* tetragonal MnGa (001)/hexagonal MoSe2 (0001) stack: ML-r²SCAN+rVV10 (remark: this method failed a lab check) W_sep 1.1 J/m^2
* hexagonal NiSb (0001)/cubic Cu3TaSe4 (100) stack: ML-r²SCAN+rVV10 (remark: this method failed a lab check) W_sep 1.4 J/m^2
* F-43m ZnS(110) on Fm-3m K2Te(110): ML-r²SCAN+rVV10 (remark: this method failed a lab check) W_sep 0.4 J/m^2
* tetragonal Co2B (101)/tetragonal MgSiAs2 (110) stack: ML-r²SCAN+rVV10 (remark: this method failed a lab check) W_sep 2.5 J/m^2
* R-3m CaCN2(11-20) on I4/mmm BaO2(001): ML-r²SCAN+rVV10 (remark: this method failed a lab check) W_sep 0.6 J/m^2
* tetragonal Nb5Se4 (100)/tetragonal Ca4As2O (101) stack: ML-r²SCAN+rVV10 (remark: this method failed a lab check) W_sep 0.6 J/m^2
* antifluorite Na2Te (111)/hexagonal WC (10-10) stack: ML-r²SCAN+rVV10 (remark: this method failed a lab check) W_sep 0.6 J/m^2
* cubic YN (100)/hexagonal AlN (10-10) stack: ML-r²SCAN+rVV10 (remark: this method failed a lab check) W_sep 1.5 J/m^2
* cubic C (111)/γ-Bi2MoO6 (100) stack: ML-r²SCAN+rVV10 (remark: this method failed a lab check) W_sep 3.0 J/m^2
* hexagonal AlN (10-10)/hexagonal Nd (0001) stack: ML-r²SCAN+rVV10 (remark: this method failed a lab check) W_sep 2.5 J/m^2
* P-3m1 Ge2Sb2Te5(0001) on I41/amd HfSiO4(101): ML-r²SCAN+rVV10 (remark: this method failed a lab check) W_sep 0.5 J/m^2
* Pm-3m KMgH3(110) on P4/nmm SnO(001): ML-r²SCAN+rVV10 (remark: this method failed a lab check) W_sep 0.3 J/m^2
* Fm-3m KCl(100) on I4/mmm Ba2SnO4(001): ML-r²SCAN+rVV10 (remark: this method failed a lab check) W_sep 0.4 J/m^2
* I4/mcm Mo5Si3(100) on Fm-3m HfAu12(100): ML-r²SCAN+rVV10 (remark: this method failed a lab check) W_sep 3.5 J/m^2
* hexagonal Nb3Se4 (10-10)/cubic ZnSe (100) stack: ML-r²SCAN+rVV10 (remark: this method failed a lab check) W_sep 0.9 J/m^2
* hexagonal Si3N4 (10-10)/tetragonal Ba2CaWO6 (112) stack: ML-r²SCAN+rVV10 (remark: this method failed a lab check) W_sep 2.4 J/m^2